# Estimates from a network trained on simulations (not calculations)

## Mg2TiSnO6 (space group P31m)
ML-r²SCAN results
remark: without LO-TO splitting
top optical phonon: 733 cm⁻¹

## stack of two NbFeSe3 monolayers
ML-r²SCAN+rVV10 results
remark: this method failed a lab check
work of separation: 0.325 J/m²

## SrNiAlSi2 (space group R-3m), (11-20) surface
ML-r²SCAN results
surface energy: 1.03 J/m²

## amorphous SiO2/HfO2 with a dipole layer of V oxide (3.6×10¹⁴ cations/cm²)
ML-r²SCAN results
remark: a learned potential made the glass; this method failed a lab check; the HfO2 is largely crystalline
threshold shift: -0.233 V

## Zn-doped Rh at 600 K
ML-r²SCAN results
free energy of segregation to grain boundaries: -0.24 eV

## Be1 Te2 Zn1 (space group I-42d)
ML-r²SCAN results
electronic permittivity by r2SCAN: 7.34

## P6/mmm TaB2(0001)/P42/nmc ZrO2(100) stack
ML-r²SCAN+rVV10 with HSE06 band edges results
remark: this method failed a lab check
electron barrier: 1.05 eV

## Bi2 Ni1 O6 (space group P-31m)
ML-r²SCAN+U results
remark: without LO-TO splitting
top optical phonon: 582 cm⁻¹